Estimates, from a fitted model

# ML-estimated work function [electron volts]; ML-estimated bulk modulus [gigapascals]; ML-estimated point of fusion [K]
ZrS0.2Se1.8 (P-3m1, #164) is 5.3 37 1540
La0.9Sr0.1B6 is 2.6 170 2948
Sc2ZrAl2Ge6 is 4.4 90 1379
V0.2Cl0.8 is 5.6 12 463
AlH6C2SeBr3 is 4.9 9 401
C0.97B0.03 (Fd-3m, #227) is 5.1 410 2263
Y2Co2B3 is 3.3 130 1687
GeB3 is 5.4 140 1593
ZrS1.79Se0.21 is 5.3 40 1573
As2Cd3Cu2O12Pd2 is 5.7 90 1285
Ta2Si is 4.3 220 2949
Mn0.6Zn0.4Bi is 4.2 40 797
La0.53Sr0.47B6 is 2.6 170 2743
NaBa4Si3S10Cl is 4.2 36 1367
Cd1.17Sn0.83N2 (P6_3mc, #186) is 4.6 130 1408
BZr is 3.6 170 2499
Te0.78Ge0.22Sb2Ru (Im-3, #204) is 4.9 90 1214
BAlP2 is 5.2 120 1988
Mg2Mn2Ni3 is 3.9 90 1231
Cs6PbCBr3N is 2.8 12 749
SnAs2S6 is 5.1 19 734
TlBi0.8Sb0.2Se2 is 4.9 40 984
Cu0.6Ir0.4O2 is 6.4 130 1041
NaB6 is 3.6 130 1935